formula & symmetry & functional & remark & result \\
\hline
UAuKSe$_{3}$ & Cmcm, no. 63 & ML-r²SCAN+rVV10 & - & m$_{h}$ 3.3 m_0 \\
amorphous Ge55Zr6Te39 & - & ML-r2SCAN meta-GGA & a learned potential made the glass & total dielectric constant (electronic + ionic) 27.7 \\
Al$_{5}$La$_{3}$O$_{12}$ & Ia-3d, no. 230 & ML-r2SCAN meta-GGA & - & electron effective mass 1.12 m_0 \\
NiSi/InGaP$_{2}$(110) interface & - & ML-r2SCAN meta-GGA & - & interface energy 1.20 J m⁻² \\